Surrogate-model predictions for materials that may not exist:

Crystal & Space group & System & Theory & Remark & Result \\
\hline
K₂HfWO₆ & No. 225 & at T = 300 K & ML-r2SCAN & - & lattice thermal conductivity κ_l in the absence of isotopic disorder 8.9 W/(m K) \\
TiVO₄(NO₃) & No. 2 & - & ML-HSE06 & - & estimated band-gap energy 3.61 eV \\
YAuS2 & Pnma & Mg on Y's site & ML-r2SCAN+rVV10 with HSE06 band edges & further charges may be stable & acceptor ionization energy (0/-1) 0.25 eV \\
Pd3SbTe & P4/nmm & (112) surface & ML-r2SCAN & - & specific surface energy 0.56 J m⁻² \\
Fm-3m TaC(100) on F-43m TiPtGe(100) & - & - & ML-r2SCAN+rVV10 & this method failed a lab check & work per unit area to separate the interface into two free surfaces 2.23 J m⁻² \\
ordered RbPuHgTe₁.₅Se₁.₅ & No. 1 & - & ML-r2SCAN+rVV10 & - & electron band mass 8.9 m_e \\
In₀.₆₂₅Ga₀.₃₇₅As₀.₅₆₂₅P₀.₄₃₇₅/Zn₀.₃₁₂₅Cd₀.₆₈₇₅S (substrate: Zn₀.₃₁₂₅Cd₀.₆₈₇₅Se(001)) & - & - & ML-HSE06+SOC & this method failed a lab check & ΔE_c (second layer relative to the first layer) 0.16 eV \\
NaCl-type lithium iodide (110) on bixbyite gadolinium oxide (110) & - & - & ML-r2SCAN+rVV10 with HSE06 band edges & 4f levels left out & ΔE_v (film relative to the substrate) 1.30 eV \\